* N2MnMo3 in R-3m: ML-r2SCAN meta-GGA worst-axis resistivity scaling figure of merit ρ_0 × λ 30.7 ×10⁻¹⁶ Ω m²
* trigonal Mg6AuGa3 in P-3: ML-r2SCAN meta-GGA worst-axis resistivity scaling figure of merit ρ_0 × λ 20.9 ×10⁻¹⁶ Ω m²
* Zr2RuSi2 in C2/m: ML-r2SCAN meta-GGA worst-axis resistivity scaling figure of merit ρ_0 × λ 31.5 ×10⁻¹⁶ Ω m²
* Ir4Au2In5 in P2/m: ML-r2SCAN meta-GGA worst-axis resistivity scaling figure of merit ρ_0 × λ 27.1 ×10⁻¹⁶ Ω m²
* trigonal Ti8Si3BPb2C in P31m: ML-r2SCAN meta-GGA worst-axis resistivity scaling figure of merit ρ_0 × λ 41.0 ×10⁻¹⁶ Ω m²
* tetragonal LaMg2Ge2 in I4/mmm: ML-r2SCAN meta-GGA worst-axis resistivity scaling figure of merit ρ_0 × λ 25.1 ×10⁻¹⁶ Ω m²
* Zr3TiTa3N8 in R-3m: ML-r2SCAN meta-GGA worst-axis resistivity scaling figure of merit ρ_0 × λ 11.8 ×10⁻¹⁶ Ω m²
* tetragonal BaCu4Ga4 in I4/m: ML-r2SCAN meta-GGA worst-axis resistivity scaling figure of merit ρ_0 × λ 44.4 ×10⁻¹⁶ Ω m²